Estimates for ideal, clean interfaces

| Formula | Theory | Remark | Result |
|---|---|---|---|
| Pmmn RuB2(110) on Cmcm NiB(111) | estimated r²SCAN+rVV10 | - | work of separation per unit area 3.38 J m⁻² |
| tetragonal SrNb4O6(001) on monoclinic TiO(201) | estimated r²SCAN+rVV10 | - | work of separation per unit area 1.93 J m⁻² |
| trigonal Ti2O(0001) on bcc Li(100) | estimated r²SCAN+rVV10 | - | work of separation per unit area 2.81 J m⁻² |
| PtSi(210) (MnP type)–CuZn(110) interface | estimated r²SCAN+rVV10 | this method has passed no lab check, and failed one on pairs that react | interface separation energy 2.38 J m⁻² |
| tetragonal SrNb4O6(001) on cubic TmMg(100) | estimated r²SCAN+rVV10 | - | work of separation per unit area 2.39 J m⁻² |
| P63/mmc Ti(0001) on P63/mmc TlInS2(0001) | estimated r²SCAN+rVV10 | this method failed a lab check: work of separation | work of separation per unit area 0.95 J m⁻² |
| cubic ScPd3(111) on tetragonal CoPt(001) | estimated r²SCAN+rVV10 | - | work of separation per unit area 3.51 J m⁻² |
| orthorhombic AuSn4(001) on cubic ZrN(100) | estimated r²SCAN+rVV10 | - | work of separation per unit area 1.22 J m⁻² |